Approximate values: calculated results with some random noise added.

Result for diffusion of the Se<sub>Si</sub>-V<sub>Si</sub> complex in diamond-cubic Si (Fd-3m, charge state 0, unpaired electrons: 2) (remark: If the spin changes on the way, to 0 unpaired electrons, the barrier in r2SCAN could be as low as 2.00 eV; If the spin changes on the way, to 0 unpaired electrons, the barrier in HSE06 could be as low as 2.01 eV), approximate r²SCAN level, highest transition-state energy among solute hops: 0.67 eV.
The approximate r²SCAN+rVV10 number for the interface separation energy of Im-3m Ta(110) on P4/mbm V3B2(201) is about 5.78 J/m2.
The approximate r²SCAN+rVV10 with HSE06 band edges number for the valence-band edge of RbHgF<sub>3</sub> above that of SrNb<sub>2</sub>O<sub>6</sub> of a film of RbHgF<sub>3</sub>(110) on SrNb<sub>2</sub>O<sub>6</sub>(010) is about -0.12 eV.
Our approximate HSE06 estimate of the pairing energy (neutral pair from neutral constituents, > 0 is attractive) for Mg on Ga's site next to a vacancy of Ga in wurtzite GaN (P63mc) (remark: the host may rearrange around Mg_Ga–v_Ga(0); Mg_Ga–v_Ga can rearrange into a lower defect) is about 0.67 eV.
Method: approximate HSE06; property: trap level E<sub>t</sub> − E<sub>v</sub> (2+/0); structure: P on Si's site next to P on Si's site in ZrSiO4 (I41/amd); value: about 4.94 eV.
The approximate r²SCAN+rVV10 prediction for the interface separation energy of MnSb(10-10)/Hf<sub>5</sub>Ge<sub>3</sub>(10-10) is about 2.32 J/m2.
In the approximate HSE06 description of Mg on Sc's site next to a vacancy of O in cubic Sc2O3 (Ia-3) (remark: at or just beyond a band edge in HSE06), the trap level E<sub>t</sub> − E<sub>v</sub> (−/2−) is 5.68 eV.
Going by approximate r²SCAN, the barrier to migration along the (0 0 1) plane for C interstitial migration in hcp Co (P6<sub>3</sub>/mmc) should be about 1.6 eV.
At the approximate r²SCAN level, the E<sub>mig</sub> for 3D diffusion for diffusion of the Pt<sub>Zr</sub>-V<sub>Zr</sub> complex in rock-salt ZrN (Fm-3m) is 3.4 eV.
Note that the approximate r²SCAN (Ansatz, on a learned potential's structure, mesh ang: 32) segregation energy per defect for a (11-22) grain boundary in Ru with O in hole 3 is -0.4 eV.
